Estimates for ideal, clean interfaces

ML-predicted r2SCAN+rVV10 run on CoGe(001)/Ag2F(10-10) stack finished: work of separation per unit area = 2.1 J m⁻²
ML-predicted r2SCAN+rVV10 run on Ce(111) on TiSi-ended Ti5Si3(10−11) (Mn5Si3 structure) (remark: this method has passed no lab check, and failed one on pairs that react) finished: interface separation energy = 2.83 J m⁻²
ML-predicted r2SCAN+rVV10 run on Cr2AlC(0001)/SiO2(001) (I-42d) stack (remark: this method failed a lab check: work of separation) finished: work of separation per unit area = 2.58 J m⁻²
ML-predicted r2SCAN+rVV10 run on KNbO3(100)/NdSF(001) stack finished: work of separation per unit area = 0.51 J m⁻²
ML-predicted r2SCAN+rVV10 run on YPt3(110)/bcc W(110) stack finished: work of separation per unit area = 5.13 J m⁻²
ML-predicted r2SCAN+rVV10 run on Re(0001)–LaInO3(001) interface (remark: this method failed a lab check: a work of adhesion's change between two substrates) finished: interface separation energy = 2.13 J m⁻²
ML-predicted r2SCAN+rVV10 run on CaSe(100)/BaTe3(001) stack finished: work of separation per unit area = 0.27 J m⁻²
ML-predicted r2SCAN+rVV10 run on hexagonal NbN(10-12)/Zr3Te(110) stack finished: work of separation per unit area = 4.64 J m⁻²